Please note that all values here are machine-learned estimates of the indicated method's results, not actual calculations or measurements. Some random noise has been added.

The value we adopt for the surrogate r2SCAN interfacial segregation energy (energy at the preferred interface site, taking the semiconductor interior as zero) of ZrGe2 on Ge(001) with P substituting for Ge at the interface (remark: an idealized interface) is -1.54 eV.
The surrogate r2SCAN number for the relaxed film-substrate work of separation of the Ti(0001)/Al-ended Ti2AlC(0001) (211 MAX structure) junction incorporating B at a dose of 3.5e14 cm^-2 (remark: not checked against measurements) is 3.4 J/m².
If you need the pair binding energy (neutral charge states, negative if unbound) for substitutional In on the Si site with interstitial Ti as its nearest neighbour in β-Si3N4, surrogate HSE06 gives 4.16 eV.
At the surrogate HSE06 level, the binding energy (energy released when two neutral defects form a neutral pair) for Ca on a host lattice site in the first coordination shell of interstitial Cl in Si is 2.5 eV.
For a pair of adjacent defects in Ge comprising the Ag_Ge substitutional defect and interstitial Nb, surrogate HSE06 gives the neutral-pair binding energy as about 2.26 eV.
In the surrogate r2SCAN description of a single W interstitial at the Si(001) face beneath a layer of W (remark: an idealized interface), the segregation energy (final minus initial energy as the dopant leaves the semiconductor interior for the best interface site) is -2.74 eV.
Next is substitutional C on the Ge site sitting between the NbSi2 film and the Ge(110) surface (remark: an idealized interface), where surrogate r2SCAN puts the dopant segregation energy (best interface site relative to the semiconductor interior, negative if the interface is preferred) at about -0.9 eV.
